Machine-learning estimates, not calculations

Compound & Functional & Remark & Result \\
\hline
rhombohedral MgPSe₃ (0001)/hexagonal AlN (0001)A interface & estimated r2SCAN+rVV10 & - & work of separation (WoS) 0.39 J/m^2 \\
Mg(0001) on In2O3(11−20) (corundum structure) & estimated r2SCAN+rVV10 & this method failed a lab check: a work of adhesion's change between two substrates & interfacial cleavage energy 2.15 J/m^2 \\
hexagonal WN (0001)/cubic ScPt₃ (100) interface & estimated r2SCAN+rVV10 & - & work of separation (WoS) 5.38 J/m^2 \\
tetragonal TaP (103)/rhombohedral PdCoO₂ (011̄2) interface & estimated r2SCAN+rVV10 & - & work of separation (WoS) 1.74 J/m^2 \\